{"compound": "Y2Ti3Si4", "space_group": "Pnma", "method": "ML-LDA", "bulk modulus [GPa]": 127}
{"compound": "AgGeTiP3", "space_group": "Cc", "method": "ML-r²SCAN+rVV10", "bulk modulus [GPa]": 99}